compound; method; remark; mean bond length [Å]
Mo-Hf-B amorphous alloy (13 at.% Hf and 7 at.% B, balance Mo); ML-DFT (r2SCAN); a learned potential made the glass; 2.878
amorphous phosphorus strontium titanium oxide (P0.6Sr0.24Ti0.16O2.06); ML-r2SCAN+rVV10; a learned potential made the glass; 1.997
amorphous Sb27As11Se62; ML-r2SCAN+rVV10; a learned potential made the glass; 2.582
a-(Si0.4Zr0.34Hf0.13Ti0.13)O2; ML-r2SCAN+rVV10; a learned potential made the glass; 1.934
a-Ga-Se-S (27 at.% Se and 19 at.% S, balance Ga); ML-r2SCAN+rVV10; a learned potential made the glass; 2.431
amorphous As8Ge11Te53S28; ML-r2SCAN+rVV10; a learned potential made the glass; 2.534
a-B-Pd-N-P (28 at.% Pd, 23 at.% N and 9 at.% P, balance B); ML-DFT (r2SCAN); a learned potential made the glass; 2.147
amorphous lanthanum germanium hafnium oxide (La0.58Ge0.22Hf0.2O1.71); ML-r2SCAN+rVV10; a learned potential made the glass; 2.309
a-Ba-Nb-Ta-O (cation ratio Ba:Nb:Ta = 79:14:7); ML-r2SCAN+rVV10; a learned potential made the glass; 2.578
amorphous As18Ag28Se54; ML-r2SCAN+rVV10; a learned potential made the glass; 2.627
a-Ge-Sb-Te-Se (21 at.% Sb, 12 at.% Te and 7 at.% Se, balance Ge); ML-r2SCAN+rVV10; a learned potential made the glass; 2.595
a-Al-Mg-Hf-O (cation ratio Al:Mg:Hf = 80:16:4); ML-r2SCAN+rVV10; a learned potential made the glass; 1.856